Estimated by a model fitted to DFT

ML-estimated HSE06 run on zinc-blende SiGe in F-43m, B on Ge's site next to N on Ge's site, an ordered alloy finished: binding energy for (B_Ge-N_Ge)⁻ formed from B_Ge⁻ + N_Ge⁰ (> 0 is attractive) = -0.02 eV
ML-predicted HSE06 run on zinc-blende GaAs in F4̄3m, No. 216, Fe-As pair (Feᵢ–As_Ga) finished: binding energy for EF at the VBM (> 0 is attractive) = -0.42 eV
surrogate HSE06 run on m-HfO₂, N-Fe pair (N_O–Fe_Hf) finished: binding energy for neutral defects (> 0 is attractive) = 1.63 eV
ML-estimated HSE06 run on w-AlN, N-Mn pair (Nᵢ–Mn_Al) finished: binding energy for EF at the CBM (> 0 is attractive) = -0.81 eV
ML-predicted HSE06 run on wurtzite GaN in P6₃mc, No. 186, Na-F pair (Naᵢ–F_N) finished: binding energy for neutral defects (> 0 is attractive) = 0.44 eV
ML-predicted HSE06 run on cubic BAs, O-F pair (Oᵢ–F_As) finished: binding energy for (F_As-Oᵢ)²⁺ formed from F_As²⁺ + Oᵢ⁰ (> 0 is attractive) = 1.28 eV
ML-predicted HSE06 run on Cu₂O in Pn3̄m, No. 224, Ca-Al pair (Ca_Cu–Al_Cu) finished: binding energy for neutral defects (> 0 is attractive) = 0.33 eV
surrogate HSE06 run on hexagonal La₂O₃ in P3̄m1, No. 164, W-Sr pair (W_La–Sr_La) finished: binding energy for neutral defects (> 0 is attractive) = 4.01 eV
ML-estimated HSE06 run on hafnon (HfSiO₄), Ni-As pair (Niᵢ–As_Si) finished: binding energy for EF at the CBM (> 0 is attractive) = -0.08 eV
ML-HSE06 run on alpha-Al₂O₃ in R3̄c, No. 167, C-Be pair (C_Al–Be_Al) finished: binding energy for neutral defects (> 0 is attractive) = 4.59 eV
ML-HSE06 run on monoclinic ZrO₂, vacancy-Ca pair (V_Zr–Ca_Zr) finished: binding energy for (Ca_Zr-V_Zr)⁶⁻ formed from Ca_Zr²⁻ + V_Zr⁴⁻ (> 0 is attractive) = -1.05 eV
estimated HSE06 run on Si₂N₂O in Cmc2₁, No. 36, vacancy-N pair (V_Si–N_O) finished: binding energy for EF at the VBM (> 0 is attractive) = 3.54 eV
estimated HSE06 run on zinc-blende GaP in F-43m, Mg on Ga's site next to Y on Ga's site finished: binding energy for EF at the CBM (> 0 is attractive) = 0 eV
surrogate HSE06 run on tetragonal SrTiO₃, In-As pair (In_Sr–As_Sr) finished: binding energy for (As_Sr-In_Sr)³⁻ formed from As_Sr³⁻ + In_Sr⁰ (> 0 is attractive) = 0.26 eV
ML-estimated HSE06 run on CuAu-I ordered In₀.₅Ga₀.₅As in P4̄m2, No. 115, Ca-B pair (Ca_Ga–B_In), an ordered alloy finished: binding energy for neutral defects (> 0 is attractive) = 0.36 eV
ML-estimated HSE06 run on rutile TiO₂, Ta-As pair (Ta_Ti–As_Ti) finished: binding energy for (As_Ti-Ta_Ti)²⁺ formed from As_Ti⁺ + Ta_Ti⁺ (> 0 is attractive) = 0.04 eV